Output of a DFT surrogate (not first-principles results):

compound, symmetry, theory, refractive index at 589 nm (along c)
LaLiSnS3, No. 62, ML-r²SCAN shifted to the HSE06 gap, 3.03
K3O(NO2), No. 108, ML-r²SCAN shifted to the HSE06 gap, 1.60
La2SiO4S, No. 57, ML-r²SCAN shifted to the HSE06 gap, 2.12
MnIrF6, R-3, ML-r²SCAN+U shifted to the HSE06 gap, 1.95